These notes report only estimates from a machine-learned model of what the named methods would give, not calculations or measurements. Some random noise has been added.

In ML-HSE06, the binding energy associated with the first-neighbour pair formed by one Sb atom in place of a host Si atom and Hf at an interstitial site in orthorhombic Si2N2O (remark: all defects neutral) is 3.73 eV.
Entry for the 1NN complex of interstitial Ti with substitutional H on the As site in GaAs (F-43m): ML-HSE06 association energy (energy released on pairing, with all species neutral) = 2.4 eV.
The ML-r2SCAN result for the best-site segregation energy (interface minus semiconductor interior) of Ge on a host lattice site located at the Si(001)/amorphous SiO2 boundary (remark: an idealized interface; a learned potential made the glass) is -0.41 eV.
For a system consisting of one B atom in an interstitial position at the junction of HfB2 and Si(001) (remark: an idealized interface), the ML-r2SCAN interfacial segregation energy is -4.0 eV.
The ML-HSE06 prediction for the binding energy (neutral pair relative to its separate neutral parts, positive if bound) of a defect pair in SiGe, ordered as zinc blende (the real alloy is random) with the Mg_Si substitutional defect next to F on the Si sublattice is 1.5 eV.
The ML-HSE06 value of the binding energy (drop in energy from two distant neutral defects to one neutral pair) for the Sb_O substitutional defect immediately neighbouring Sb substituting for Si in zircon, ZrSiO4 is about 4.42 eV.
Property: relaxed separation work (lower of the values for leaving the impurity on the film or on the substrate); system: the AgMg(110)-on-Mg-ended aluminium diboride-type MgB2(0001) interface carrying 4.5 atoms of N per square nanometre (remark: this method has passed no lab check, and failed one on pairs that react); ML-r2SCAN+rVV10 value: about 2.65 J/m2.
For the nearest-neighbour pair of an interstitial Cu atom and Cu at a site normally held by In in zinc-blende InP, the ML-HSE06 neutral complex binding energy is 1.4 eV.
Evaluating the minimum segregation energy (interface minus semiconductor interior, at the most favourable site) for Zn occupying one Si site located at the Si(001)/V3Ge boundary (remark: an idealized interface) with ML-r2SCAN gives -1.8 eV.
For reference, the ML-HSE06 pair dissociation energy (energy needed to split the neutral pair into isolated neutral defects) for a defect pair in monolayer MoS2 with a single Zr adatom next to one Zr atom in place of a host Mo atom is about 1.4 eV.
The relaxed work of separation (cost per unit area of detaching the film, with the impurity on the more favourable face) that ML-r2SCAN assigns to the RuAl(110)/rhombohedral perovskite-type LaAlO3(10-14) junction incorporating 1.2e15 F atoms per square centimetre (remark: not checked against measurements) is 1.18 J/m².
In this work, the relaxed adhesion energy (work per area to split the interface, minimized over which surface keeps the impurity) for Fe2P-type Pd2Si(11-21) coated with Sb(0001), with O at a dose of 3.8e14 cm^-2 at the boundary (remark: this method has passed no lab check, and failed one on pairs that react) at the ML-r2SCAN+rVV10 level is 0.9 J/m².
Checked the ML-r2SCAN segregation energy (dopant energy at the best interface site minus that inside the semiconductor) for an extra H atom between lattice sites at an interface site in the NbNi3 (relaxed from COD 1522733)/Si(111) stack (remark: an idealized interface) and got -1.0 eV.
For a system consisting of the Pt3Sn(111)/V-ended VB2(0001) (aluminium diboride structure) boundary decorated with an amount of S equivalent to 0.56 ML (remark: not checked against measurements), the ML-r2SCAN work of separation (relaxed, with the impurity staying on whichever surface gives the lower energy) is 0.75 J/m2.
The ML-r2SCAN prediction for the interface segregation energy (lowest-energy interface site minus semiconductor bulk site) of Sc at an interstitial site in the interfacial region of amorphous HfSiO4/Si(001) (remark: an idealized interface; a learned potential made the glass) is -1.21 eV.
Density functional theory with ML-HSE06 puts the neutral-state binding energy for monolayer MoS2 with a single Au adatom sitting right next to one Si atom in place of a host Mo atom at 1.3 eV.
The short answer is that the ML-HSE06 neutral complex binding energy for the first-neighbour pair formed by the Si-on-O substitution and the Zn monovacancy in wurtzite ZnO is about 6.3 eV.
In ML-HSE06, the pairing energy (isolated neutral defects minus neutral pair, positive if bound) associated with a pair of adjacent defects in SiGe, ordered as zinc blende (the real alloy is random) comprising interstitial O and an extra vanadium atom between lattice sites is about 0.5 eV.
